Machine-learning estimates, not calculations

Fm-3m Pt(111) on I-42d AgGaSe2(110) by ML-r2SCAN+rVV10 (remark: this method failed a lab check: work of separation) => work of separation W_sep 1.72 J/m²
ytterbium disilicide (10-11) [P6/mmm]/Na2PtO2(001) [Immm] by ML-r2SCAN+rVV10 (remark: this method failed a lab check: work of separation) => work of separation W_sep 0.71 J/m²
Fe3Al2Si4(001) [Cmcm]/titanium diantimonide (110) [I4/mcm] by ML-r2SCAN+rVV10 => work of separation W_sep 2.42 J/m²
zinc(0001) [P63/mmc]/tin monosulfide (100) [Pnma] by ML-r2SCAN+rVV10 (remark: this method failed a lab check: work of separation) => work of separation W_sep 0.58 J/m²
Cu3Al(001) [Pmmn]/CaAgP(10-10) [P-62m] by ML-r2SCAN+rVV10 (remark: this method failed a lab check: work of separation) => work of separation W_sep 2.14 J/m²
thorium diselenide (100) [Pnma]/phosphorus(010) [Cmce] by ML-r2SCAN+rVV10 => work of separation W_sep 0.2 J/m²
nickel(II) sulfide (10-11) [R3m]/niobium nitride (10-10) [P-6m2] by ML-r2SCAN+rVV10 => work of separation W_sep 0.96 J/m²
iron(110) on yttrium disilicate (111) (thortveitite structure) by ML-r2SCAN+rVV10 (remark: this method failed a lab check: a work of adhesion's change between two substrates) => work of separation W_sep 1.1 J/m²
Cu2SnTe3(101) [Imm2]/barium hexafluorostannate (11-20) [R-3] by ML-r2SCAN+rVV10 (remark: this method failed a lab check: work of separation) => work of separation W_sep 0.28 J/m²
PtSb(10-11) [P63/mmc]/Nb4N5(100) [I4/m] by ML-r2SCAN+rVV10 => work of separation W_sep 2.03 J/m²
copper aluminum disulfide (110) [I-42d]/calcium titanate (001) [Pnma] by ML-r2SCAN+rVV10 => work of separation W_sep 1.32 J/m²
RbLuS2(10-14) [R-3m]/copper indium telluride (110) [I-42d] by ML-r2SCAN+rVV10 => work of separation W_sep 0.43 J/m²
MnPd(110) [P4/mmm]/Gd2BiO2(101) [I4/mmm] by ML-r2SCAN+rVV10 => work of separation W_sep 1.9 J/m²
thallium(0001) on lanthanum phosphate (001) (monazite structure) by ML-r2SCAN+rVV10 (remark: this method failed a lab check: a work of adhesion's change between two substrates) => work of separation W_sep 0.45 J/m²
molybdenum monocarbide (10-10) [P-6m2]/LaMg(111) [Pm-3m] by ML-r2SCAN+rVV10 => work of separation W_sep 3.18 J/m²
Sr3BiN(100) [Pm-3m]/calcium tungstate (001) [I41/a] by ML-r2SCAN+rVV10 => work of separation W_sep 1.4 J/m²
Im-3m Fe(110) on Pnma NiSi(001) by ML-r2SCAN+rVV10 => work of separation W_sep 3.79 J/m²
pentatungsten trisilicide (110) [I4/mcm]/technetium(0001) [P63/mmc] by ML-r2SCAN+rVV10 => work of separation W_sep 5.18 J/m²
tantalum diarsenide (20-1) [C2/m]/Zr2Se(100) [Pnnm] by ML-r2SCAN+rVV10 => work of separation W_sep 1.6 J/m²
copper germanide (100) [Pmmn]/Pt2Ge(10-10) [P-62m] by ML-r2SCAN+rVV10 => work of separation W_sep 2.86 J/m²
P-62m Pt2Ge(10-10) on Ama2 Sr2SnS4(100) by ML-r2SCAN+rVV10 (remark: this method failed a lab check: work of separation) => work of separation W_sep 0.82 J/m²
titanium hydride (101) [I4/mmm]/strontium metaantimonate (11-20) [P-31m] by ML-r2SCAN+rVV10 (remark: this method failed a lab check: work of separation) => work of separation W_sep 2.61 J/m²
R-3c AlF3(11-20) on C2/m HgCdO2(11-1) by ML-r2SCAN+rVV10 => work of separation W_sep 0.66 J/m²
tin(IV) fluoride (001) [I4/mmm]/Ba3In2O6(001) [I4/mmm] by ML-r2SCAN+rVV10 => work of separation W_sep 0.34 J/m²
I4/mcm W5Si3(110) on Fm-3m PrH2(110) by ML-r2SCAN+rVV10 => work of separation W_sep 2.34 J/m²
strontium orthovanadate (01-12) [R-3m]/Ba3P2O8(01-15) [R-3m] by ML-r2SCAN+rVV10 => work of separation W_sep 0.92 J/m²
Hf2Ge(112) [I4/mcm]/hafnium ditelluride (0001) [P-3m1] by ML-r2SCAN+rVV10 => work of separation W_sep 1.2 J/m²
Ti2AlC(0001) [P63/mmc]/YPt2(110) [Fd-3m] by ML-r2SCAN+rVV10 => work of separation W_sep 4.32 J/m²
dimolybdenum boride (101) [I4/mcm]/molybdenum dioxide (101) [P42/mnm] by ML-r2SCAN+rVV10 => work of separation W_sep 3.49 J/m²
Fm-3m Rh(111) on Pnma PtSi(011) by ML-r2SCAN+rVV10 => work of separation W_sep 3.8 J/m²
ZrIr3(111) [Pm-3m]/CuAu3(100) [Pm-3m] by ML-r2SCAN+rVV10 => work of separation W_sep 3.62 J/m²
VRh3(110) [Pm-3m]/lanthanum copper oxyselenide (101) [P4/nmm] by ML-r2SCAN+rVV10 (remark: this method failed a lab check: work of separation) => work of separation W_sep 2.1 J/m²